Machine-learning estimates, not calculations

Task: estimate the ML-estimated r2SCAN+rVV10 result for P-3m1 La2O3(0001) on Fm-3m CaO(100).
Answer: separation work 0.98 J/m2

Q: What does ML-estimated r2SCAN+rVV10 give for a film of cubic TaC(100) on hexagonal PrBr3(11-20) (remark: this method failed a lab check: work of separation)?
A: The separation work is 0.4 J/m2.

Q: What does ML-estimated r2SCAN+rVV10 give for a film of β-Co(100) on tetragonal Fe2B(211)?
A: The separation work is 4.69 J/m2.

Task: estimate the ML-estimated r2SCAN+rVV10 result for Fm-3m Rh(110) on Ia-3 Dy2O3(110) (remark: this method failed a lab check: work of separation).
Answer: separation work 2.06 J/m2

Q: What does ML-estimated r2SCAN+rVV10 give for the Y2Si2O7(111)/Re(0001) interface (remark: this method failed a lab check: a work of adhesion's change between two substrates)?
A: The ideal work of separation (W_sep) is 1.01 J/m2.

Q: What does ML-estimated r2SCAN+rVV10 give for a film of CrSi2-type TaGe2(10-10) on rhombohedral AlF3(01-12) (remark: this method failed a lab check: work of separation)?
A: The separation work is 0.82 J/m2.

Task: estimate the ML-estimated r2SCAN+rVV10 result for a film of trigonal TiSe2(0001) on SnSe(010) (Cmcm) (remark: this method failed a lab check: work of separation).
Answer: separation work 0.44 J/m2

Task: estimate the ML-estimated r2SCAN+rVV10 result for a film of full-Heusler Co2FeSi(100) on orthorhombic Cu3Sn(021).
Answer: separation work 2.99 J/m2

Task: estimate the ML-estimated r2SCAN+rVV10 result for the TiB(210)/Pd(001) interface (remark: this method has passed no lab check, and failed one on pairs that react).
Answer: ideal work of separation (W_sep) 4.49 J/m2

Task: estimate the ML-estimated r2SCAN+rVV10 result for P42/n Hf3Ge(100) on Pm-3m ErMg(100).
Answer: separation work 2.91 J/m2

Task: estimate the ML-estimated r2SCAN+rVV10 result for a film of hexagonal Dy(10-10) on hexagonal GaN(10-10) (remark: this method failed a lab check: work of separation).
Answer: separation work 3.01 J/m2

Task: estimate the ML-estimated r2SCAN+rVV10 result for a film of orthorhombic IrGe(001) on tetragonal Sn(110).
Answer: separation work 1.84 J/m2

Task: estimate the ML-estimated r2SCAN+rVV10 result for a film of hexagonal Mg(0001) on hexagonal NbAu2(11-20).
Answer: separation work 2.68 J/m2

Q: What does ML-estimated r2SCAN+rVV10 give for Pnna BiNbO4(010) on Cmc21 Zn2PN3(100)?
A: The separation work is 1.15 J/m2.

Task: estimate the ML-estimated r2SCAN+rVV10 result for a film of cubic MgPd(110) on tetragonal ZnGeAs2(110) (remark: this method failed a lab check: work of separation).
Answer: separation work 1.7 J/m2

Task: estimate the ML-estimated r2SCAN+rVV10 result for a film of cubic YSe(100) on orthorhombic LaInO3(100) (remark: this method failed a lab check: work of separation).
Answer: separation work 1.58 J/m2